Ru8ZnTa6La (P312, trigonal) by ML-DFT (r2SCAN) → permittivity at 633 nm (ε2) 27.8
Pd6AlGa2 (P-62m) by ML-DFT (r2SCAN) → permittivity at 633 nm (ε2) 21.7
Ga4PdAlSc2 (Amm2, orthorhombic) by ML-DFT (r2SCAN) → permittivity at 633 nm (ε2) 24.2
Sr3Rh7Si2 (R-3m) by ML-DFT (r2SCAN) → permittivity at 633 nm (ε2) 17.7
Ga3Au2Ba2 (C2/m, monoclinic) by ML-DFT (r2SCAN) → permittivity at 633 nm (ε2) 16.4
Zr3DyN2 (R-3m, rhombohedral) by ML-DFT (r2SCAN) → permittivity at 633 nm (ε2) 14.4
In4Pd6Sc (P-6m2, hexagonal) by ML-DFT (r2SCAN) → permittivity at 633 nm (ε2) 15.9
PrGa6Cu4Bi2 (Pba2) by ML-DFT (r2SCAN) → permittivity at 633 nm (ε2) 31.6